# Neural-network predictions for known or invented materials (not first-principles results)

ML-DFT (r2SCAN) predicts that Nb2FeO6 in Fm-3m has a resistivity ρ at 300 K of 57 μΩ cm. ML-DFT (r2SCAN) predicts that Ir3Cr2Al in C2/m has an estimated bandgap of 0.0 eV. ML-DFT (r2SCAN) predicts that SnZr6Sb in Amm2 has a plasma frequency ω_p of 2.6 eV. ML-DFT (r2SCAN) gives the (100) surface of ZnGeSb2 in Pna2_1 an ionization potential of 4.6 eV.